Crystal	Symmetry	Case	Method	Remark	Result
a-TiO2–Sc2O3 (90.1 mol% TiO2, 9.9 mol% Sc2O3)	-	-	ML-r2SCAN+rVV10	a learned potential made the glass	Young's modulus of elasticity 127 GPa
ZrTiBi	I4/mmm	(112) surface plane	ML-r2SCAN meta-GGA	-	work function φ 3.87 eV
CsBeAlTe3	Cmcm	-	ML-r2SCAN+rVV10	-	hole effective mass mp* 0.54 m₀
Zn(0001) on YOF(0001) (rhombohedral oxyfluoride structure)	-	-	ML-r2SCAN+rVV10 with HSE06 band edges	-	n-type barrier height 2.88 eV
largely disordered Sc3Be/a-ZrO2 gate stack, with 4.5 interfacial O atoms per nm²	-	-	ML-r2SCAN meta-GGA	a learned potential made the glass	W_sep (unrelaxed) 4.65 J/m2
beryllium carbide (Be2C)	Fm-3m	aluminum dopant on a beryllium site, defect formation energy minimized over growth conditions	ML-r2SCAN with HSE06 band edges	further charges may be stable	formation energy with the Fermi level at midgap 1.73 eV
Hf5Sn3/GaN(10-10) Schottky junction	-	-	ML-r2SCAN with HSE06 band edges	this method failed a lab check	n-type barrier height 0.62 eV
Rh4IBr6Cl5	P42	-	ML-r2SCAN+rVV10	-	CBM effective mass 2.01 m₀
LaNb(PO4)2(SO4)	Cc	-	ML-r2SCAN meta-GGA	-	shear elastic modulus 27.7 GPa
Cd4ZnS5	R3m	holmium dopant on a cadmium site	ML-HSE06 hybrid DFT	further charges may be stable; 4f levels left out	(+/0) thermodynamic transition level above the valence band edge 2.16 eV
Sr4CoTaO8	Cmmm	at a temperature of 300 K	ML-r2SCAN+U	-	lattice thermal conductivity without isotope scattering 6.7 W/m·K
Fm-3m Pt(100) on Fd-3m CoCr2O4(100)	-	-	ML-r2SCAN+rVV10	this method failed a lab check	work of separation per unit area 2.13 J/m2
InGa3Sb3As	P63mc	-	ML-HSE06 hybrid DFT	-	predicted energy band gap 0.53 eV
Ag3RuCl6	Pna21	-	ML-r2SCAN+rVV10	-	shear elastic modulus 9.1 GPa
Rh(111) on an In2O3(110) (bixbyite type) substrate	-	-	ML-r2SCAN+rVV10 with HSE06 band edges	-	n-type barrier height 0.09 eV
La2Co3	Cmce	-	ML-r2SCAN meta-GGA	-	ΔEf 0.04 eV/atom